A fitted model's guesses (not simulated directly):

When a-Te-Si-S (38 at.% Si and 8 at.% S, balance Te) is calculated with ML-hybrid DFT (HSE06) (remark: a learned potential made the glass), the estimated gap without tail states is 1.91 eV.
We ran ML-DFT (r2SCAN) on a (10-11)-oriented surface of ordered Ba0.5Ca0.5SnTeO6 (P-3) and found that its surface energy is 0.95 J/m².
We ran ML-DFT (r2SCAN) on TlV7AlSi7F48 (P1) and found that its energy of formation is -3.31 eV per atom.
We ran ML-hybrid DFT (HSE06) on LaGaHf2N4 (Cmcm) and found that its estimated band gap is 0.00 eV.
We ran ML-DFT (r2SCAN) on Zn/Y site exchange in Sc1 Y2 Zn1 (Imm2) (charge: 0) and found that its energy to exchange two nearby atoms is 1.55 eV.
When amorphous silicon lead tellurium oxide (Si0.55Pb0.39Te0.06O1.61) is calculated with ML-r²SCAN+rVV10 (remark: a learned potential made the glass), the density is 5.14 g/cm³.
When Ni(001) on TiN(110) (rock salt structure) is calculated with ML-r²SCAN+rVV10 (remark: this method failed a lab check), the work of separation is 3.73 J/m².
When Cd3 Mg2 Sn2 Te7 (Pnc2) is calculated with ML-r²SCAN and r²SCAN+rVV10, the electronic permittivity is 8.9.
We ran ML-DFT (r2SCAN) on Mn9V4Co3C9N2 (Amm2) and found that its estimated band gap is 0.00 eV.
When Bi2 Ca2 Ga2 O9 (P1) is calculated with ML-r²SCANh, the static permittivity is 20.4.
When a (001)-oriented surface of Ag1 Al1 S4 Sn1 (P4322) is calculated with ML-DFT (r2SCAN), the ionization potential is 5.84 eV.
When the (10-11) surface of InSnTaS6 (P312) (from the bulk band edges) is calculated with ML-hybrid DFT (HSE06), the ionization potential is 6.86 eV.
We ran ML-DFT (r2SCAN) on Ba1 Pt1 Sc2 (P21/c) and found that its energy of formation is -0.63 eV per atom.
When RuZn3 on a Si(111) substrate is calculated with ML-r²SCAN with HSE06 band edges (remark: this method failed a lab check), the electron barrier is 0.57 eV.
When F1 O2 Os1 (C2/c) is calculated with ML-r²SCAN+U and PBEsol+U, the static permittivity is 40.3.
When a TaN(110) contact to 1L-α-In2Se3 (octahedral In down) is calculated with ML-r²SCAN+rVV10, the unrelaxed work of separation is 4.54 J/m².